None of the values below was calculated or measured; each is a machine-learned estimate of what the named method would yield. Some random noise has been added.

For Cd on Si (001) with the In-on-Si substitution at the interface (remark: an idealized interface), we find the ML-estimated r2SCAN dopant segregation energy (positive if the dopant prefers the semiconductor interior to every interface site) to be -1.3 eV.
In this work, the pair binding energy (positive = bound) for neutral defects for Ru<sub>i</sub>–Ta<sub>i</sub> in CuAu-I ordered In<sub>0.5</sub>Ga<sub>0.5</sub>As (P-4m2, ordered alloy phase) at the ML-estimated HSE06 level is 2.1 eV.
When C40-type TaSi2 (0001) coated with Cu (111), with 12.7 atoms/nm² of N at the boundary (remark: not checked against measurements) is treated with ML-estimated r2SCAN, the impurity-modified work of separation is 1.17 J/m².
The table lists the ML-estimated r2SCAN work of separation for a film of Ni (001) on In2O3 (110) (bixbyite type) with N at a dose of 6.9e14 cm^-2 at the interface (remark: not checked against measurements) as about 0.7 J/m².
Method: ML-estimated r²SCAN+rVV10; property: interfacial work of separation; structure: a layer of Co (0001) on a substrate of pseudobrookite-type Ta3N5 (011) with 13.4 atoms of H per square nanometre sandwiched between them (remark: this method failed its lab check); value: 1.0 J/m².
For the Sc_{i}–Ni_{i} complex in diamond cubic elemental silicon (#227), the binding energy E_b (neutral pair from neutral constituents, energy cost of separating the pair) expected from ML-estimated HSE06 is 1.3 eV.
Q: What is the ML-estimated HSE06 E_b for neutral defects (energy cost of separating the pair) for a W–Ca defect pair (W(i)–Ca(Ge)) in zinc-blende Si0.5Ge0.5 (an ordered alloy)? A: about 2.2 eV.
